At the ML-r²SCAN level, the Zr-Sc-Zn compound Zr2Sc2Zn (P4/mbm, no. 127) shows a reflectance (650 nm) of 56.4 %.
According to ML-r²SCAN, C2TaGe2 (P2/m) has a reflectance (650 nm) of 44.7 %.
At the ML-r²SCAN level, the calcium lanthanum tin arsenide CaLa3Sn2As (Amm2, no. 38) shows a reflectance (650 nm) of 42.4 %.
According to ML-r²SCAN, the Y-Sc-Ti-Cu compound YSc3TiCu8 (P-3m1, no. 164) has a reflectance (650 nm) of 60.2 %.
At the ML-r²SCAN+rVV10 level, the cadmium indium chloride Cd2InCl (Cmcm, no. 63) shows a reflectance (650 nm) of 54.6 %.
According to ML-r²SCAN, the V-Fe-Ni-Rh compound V3Fe42Ni14Rh7 (Pmmm, no. 47) has a reflectance (650 nm) of 60.4 %.
According to ML-r²SCAN, the Y-Co-In compound YCo2In (P63/mmc, no. 194) has a reflectance (650 nm) of 54.8 %.
According to ML-r²SCAN, Sc4Zn2N (Fd-3m) has a reflectance (650 nm) of 49.7 %.
According to ML-r²SCAN, GdTeMn2P2O2 (P4mm, no. 99) has a reflectance (650 nm) of 28.1 %.
At the ML-r²SCAN level, the strontium copper gallium antimonide Sr2CuGa3Sb4 (P-4m2, no. 115) shows a reflectance (650 nm) of 49.1 %.
At the ML-r²SCAN level, the iridium thorium nitride IrTh4N3 (P63/mmc, no. 194) shows a reflectance (650 nm) of 57.9 %.
According to ML-r²SCAN, the Ta-Mn-Ru compound Ta6Mn5Ru (P4/mmm, no. 123) has a reflectance (650 nm) of 57.1 %.
At the ML-r²SCAN level, In5Sb2Ir11 (P42/mcm, no. 132) shows a reflectance (650 nm) of 60.6 %.
According to ML-r²SCAN, the silver nickel antimonide Ag6Ni2Sb (Immm, no. 71) has a reflectance (650 nm) of 63.3 %.
At the ML-r²SCAN level, the Sr-Ni-Pt compound Sr5NiPt2 (Pbam, no. 55) shows a reflectance (650 nm) of 52.6 %.
According to ML-r²SCAN, the copper nickel chromium selenide CuNiCr4Se8 (F-43m, no. 216) has a reflectance (650 nm) of 34.1 %.
At the ML-r²SCAN level, HfZr2AgCu2Al3 (Amm2, no. 38) shows a reflectance (650 nm) of 54.7 %.
At the ML-r²SCAN level, the mercury niobium oxide HgNbO3 (Pm-3m, no. 221) shows a reflectance (650 nm) of 28.2 %.
At the ML-r²SCAN+rVV10 level, Ba2ScHfS6 (Fm-3m) shows a reflectance (650 nm) of 21.4 %.
According to ML-r²SCAN, the Zr-Ni-Ga-Al compound Zr2Ni2GaAl3 (Cm, no. 8) has a reflectance (650 nm) of 54.0 %.
According to ML-r²SCAN, the indium iridium platinum germanide InIrPtGe2 (I-4m2, no. 119) has a reflectance (650 nm) of 51.1 %.
According to ML-r²SCAN, the La-Ni-Pd-Au compound La3Ni2Pd2Au (C2/m, no. 12) has a reflectance (650 nm) of 52.6 %.
At the ML-r²SCAN level, La7Si2Ni9Pt2 (C2/m) shows a reflectance (650 nm) of 56.0 %.
According to ML-r²SCAN, the lanthanum rhodium iridium oxide La2RhIrO2 (Amm2, no. 38) has a reflectance (650 nm) of 43.6 %.
At the ML-r²SCAN level, La2Au17 (R-3m) shows a reflectance (650 nm) of 66.3 %.
At the ML-r²SCAN level, SrSiAg2SnIr3 (P-3m1, no. 164) shows a reflectance (650 nm) of 53.1 %.
At the ML-r²SCAN level, the Hf-Ru-Sc compound Hf5RuSc4 (P4/mmm, no. 123) shows a reflectance (650 nm) of 53.8 %.
According to ML-r²SCAN, Hf3In20GaRh4 (P4/mmm) has a reflectance (650 nm) of 63.7 %.
According to ML-r²SCAN, the tin germanide Sn7Ge3 (Imm2, no. 44) has a reflectance (650 nm) of 51.4 %.
According to ML-r²SCAN+rVV10, Au2TeSb (Cm, no. 8) has a reflectance (650 nm) of 55.8 %.
At the ML-r²SCAN level, HfPdCu11 (C2/m) shows a reflectance (650 nm) of 65.4 %.
At the ML-r²SCAN level, the lithium nickel aluminum silicide Li3NiAl3Si2 (P-62m, no. 189) shows a reflectance (650 nm) of 50.0 %.